Estimates for ideal, clean interfaces

[ML-predicted r2SCAN+rVV10] cubic Co₂MnSi (110)/bcc Cs (110): W_sep = 0.98 J/m2